At the ML-r2SCAN and r2SCAN+rVV10 level, GeHCl in P4/nmm shows a static permittivity of 28.4. According to ML-r2SCAN+U and HSE06, β-MnTe2O5 has a static permittivity of 13.9. According to ML-r2SCAN+U and HSE06, Sr2NiSeO6 in C2/m has a static permittivity of 14.9. According to ML-r2SCAN+U and HSE06, SrCa2RhBr2F18 in R3 has a static permittivity of 6.25. According to ML-r2SCAN and r2SCAN+rVV10, Zn3Se2Cl2 in I2_13 has a static permittivity of 8.2. At the ML-r2SCAN+U and HSE06 level, Ba2ScO3Cl in P4/nmm shows a static permittivity of 17.3. At the ML-r2SCAN and r2SCAN+rVV10 level, Na2PbCl6 in Fm-3m shows a static permittivity of 7.6. At the ML-DFT-HSE06 level, Cd2AlSbO6 in P2_1/c shows a static permittivity of 17.9. According to ML-r2SCAN and r2SCAN+rVV10, TlDyTe2 in R-3m has a static permittivity of 20.1. According to ML-DFT-r2SCAN, LaAlF6 in R-3 has a static permittivity of 8.8. At the ML-HSEsol level, Cu3NbTe4 in P-43m shows a static permittivity of 8.9. At the ML-DFT-HSE06 level, Sr3Al2O6 in I4/mmm shows a static permittivity of 12.6. At the ML-DFT-r2SCAN level, Nb3Ga4Ge5Au3O25 in P-1 shows a static permittivity of 12.8. According to ML-DFT-r2SCAN, Li2BiInS4 in P2/c has a static permittivity of 68. At the ML-DFT-r2SCAN level, Nd2Ge2O5Se2 in C2/m shows a static permittivity of 13.2. According to ML-PBEsol+U, MnPd3O6 in Cmmm has a static permittivity of 22.1.